melt-quenched amorphous Al2O3–SiO2–MgO (39.9 mol% Al2O3, 37.8 mol% SiO2, 22.4 mol% MgO) was studied in ML-HSE06 hybrid DFT (remark: a learned potential made the glass), where its estimated band gap Eg including band-tail states equals 5.31 eV.
Within ML-r2SCAN meta-GGA, the (001) facet of ScSF in P4/nmm, #129 is found to have a surface energy per unit area of 0.51 J/m².
Within ML-r2SCAN+rVV10 with HSE06 band edges, an I4/mmm Ca4As2O(001)/P63mc CdSe(11-20) heterostructure is found to have a ΔEv (Ca4As2O relative to CdSe) of 0.81 eV.
amorphous In42Sn32Al26 oxide was studied in ML-r2SCAN with HSE06's shift (remark: a learned potential made the glass; this method failed a lab check), where its estimated optical band gap Eg from the Tauc plot equals 2.58 eV.